Compound; Space group; Case; Theory; Remark; Result
glassy Ta₀.₅₅W₀.₄₅O₂.₇₃; -; -; ML-r²SCAN+rVV10; a learned potential made the glass; formation energy -2.63 eV/atom
F₄RbTl; Pbcm, orthorhombic; -; ML-DFT (r2SCAN); -; m_e* 0.70 m_0
orthorhombic FeAl₆(111) contact on rhombohedral Sb₂Te₃(0001), coincidence cell 2; -; -; ML-r²SCAN+rVV10 with HSE06 band edges; this method failed a lab check; n-type SBH -0.16 eV
Mg10Zn2Cd3Ge5Se5S15; P-1; interstitial Mn; an ML model of the study of a defect (r²SCAN, against HSE06's band edges); further charges may be stable; defect formation energy at mid-gap under the most favorable growth conditions 2.06 eV